ML-DFT (r2SCAN) predicts that a neutral nitrogen-site vacancy (V(N)) in Mg8Ge4AsN7O4 (space group P63mc) (N-rich) has an energy of formation of 2.75 eV.
ML-r²SCAN+rVV10 gives a neutral oxygen-site vacancy (V(O)) in arsenic trioxide (space group Pnma) (O-rich) an energy of formation of 3.07 eV.
ML-DFT (r2SCAN) gives a neutral S vacancy in K2CuVS4 (space group Fddd) (S-rich) an energy of formation of 3.13 eV.
ML-DFT (r2SCAN) predicts that a neutral Zn vacancy in Sr2RhZn3 (space group Fmmm) (Zn-rich) has an energy of formation of 0.91 eV.
ML-DFT (r2SCAN) predicts that a neutral N vacancy in Co2HfN3 (space group P-3m1) (N-rich) has an energy of formation of 0.44 eV.
ML-DFT (r2SCAN) predicts that a neutral O vacancy in Ra3Ge2B6O16 (space group P-1) (O-rich) has an energy of formation of 3.78 eV.
ML-DFT (r2SCAN) gives a neutral strontium-site vacancy (V(Sr)) in In3Mg4Sr2 (space group Cmce) (Sr-rich) an energy of formation of 2.14 eV.
ML-r²SCAN+rVV10 predicts that a neutral yttrium-site vacancy (V(Y)) in FeYAg2Te4 (space group P-42m) (Y-rich) has an energy of formation of 5.31 eV.